| formula | space group | case | functional | ΔE<sub>f</sub> [eV] |
|---|---|---|---|---|
| GaIr<sub>3</sub>La<sub>6</sub> | Amm2 | neutral vacant Ga site, Ga-rich | ML-DFT-r2SCAN | 1.2 |
| In<sub>3</sub>Zn<sub>2</sub>Rb<sub>3</sub>Se<sub>8</sub> | P-4 | neutral vacant Se site, Se-rich | ML-r²SCAN+rVV10 | 2.2 |